Surrogate-model predictions

## Pd(110) [Fm-3m]/HoS(100) [Fm-3m] stack
ML-r²SCAN+rVV10 results
W_sep: 2.99 J m⁻²

## P4/mmm FePt(001) on R-3 La4Ti3O12(01-12)
ML-r²SCAN+rVV10 results
remark: this method failed a lab check: work of separation
W_sep: 1.38 J m⁻²

## Fd-3m Pd13Te3(111) on Pnma GeSe(100)
ML-r²SCAN+rVV10 results
remark: this method failed a lab check: work of separation
W_sep: 1.76 J m⁻²

## I4/mcm Zr2Si(001) on P63/mmc Tc(0001)
ML-r²SCAN+rVV10 results
W_sep: 4.32 J m⁻²

## R32 Ni3S2(01-12) on P-4m2 InGaP2(112) [zincblende (110)]
ML-r²SCAN+rVV10 results
remark: this method failed a lab check: work of separation
W_sep: 1.83 J m⁻²

## Fm-3m Rh(111) on I-42d CaGeN2(001)
ML-r²SCAN+rVV10 results
remark: this method failed a lab check: work of separation
W_sep: 2.85 J m⁻²

## I4/mcm Mo5Si3(110) on I4/mmm In(001)
ML-r²SCAN+rVV10 results
W_sep: 2.38 J m⁻²

## Cr3C2(001) [Pnma]/NbIr(110) [P4/mmm] stack
ML-r²SCAN+rVV10 results
W_sep: 5.74 J m⁻²

## Fm-3m Cu(110) on Pnma PtSi(100)
ML-r²SCAN+rVV10 results
W_sep: 3.31 J m⁻²

## Fd-3m YIr2(100) on Fm-3m Pd(100)
ML-r²SCAN+rVV10 results
W_sep: 4.21 J m⁻²

## interface between Nb(110) and V2C(110)
ML-r²SCAN+rVV10 results
remark: this method has passed no lab check, and failed one on pairs that react
W_sep: 4.46 J m⁻²

## ZrGe2(010) [Cmcm]/Cu2GeSe3(010) [Cc] stack
ML-r²SCAN+rVV10 results
remark: this method failed a lab check: work of separation
W_sep: 1.83 J m⁻²

## ZnTe(111)A [F-43m]/Ga4GeO8(20-1) [C2/m] stack
ML-r²SCAN+rVV10 results
W_sep: 0.92 J m⁻²

## ScNi2(110) [Fd-3m]/Ti3Se4(10-10) [P63/m] stack
ML-r²SCAN+rVV10 results
W_sep: 2.15 J m⁻²

## HoAs(100) [Fm-3m]/V2GaC(0001) [P63/mmc] stack
ML-r²SCAN+rVV10 results
W_sep: 2.66 J m⁻²

## AlInP2(100) [P-4m2] [zincblende (110)]/PbTe(110) [Fm-3m] stack
ML-r²SCAN+rVV10 results
W_sep: 0.48 J m⁻²

## Tc(0001) [P63/mmc]/PdCoO2(0001) [R-3m] stack
ML-r²SCAN+rVV10 results
W_sep: 5.98 J m⁻²

## Fm-3m Co2FeAl(110) on Pnnm OsP2(101)
ML-r²SCAN+rVV10 results
remark: this method failed a lab check: work of separation
W_sep: 3.34 J m⁻²

## LuPd(100) [Pm-3m]/CuAu3(110) [Pm-3m] stack
ML-r²SCAN+rVV10 results
W_sep: 4.17 J m⁻²

## Ni2In3(10-10) [P-3m1]/HoHg(111) [Pm-3m] stack
ML-r²SCAN+rVV10 results
W_sep: 2.79 J m⁻²

## P63/mmc AuSn(0001) on Pm-3m LuMg(100)
ML-r²SCAN+rVV10 results
W_sep: 3.87 J m⁻²

## SrSn2As2(0001) [R-3m]/Sn(101) [I41/amd] stack
ML-r²SCAN+rVV10 results
W_sep: 0.62 J m⁻²

## YF3(010) [Pnma]/LaAsTe(101) [Pnma] stack
ML-r²SCAN+rVV10 results
W_sep: 0.67 J m⁻²

## Er(0001) [P63/mmc]/Cu2ZnSiS4(010) [Pmn21] stack
ML-r²SCAN+rVV10 results
remark: this method failed a lab check: work of separation
W_sep: 1.97 J m⁻²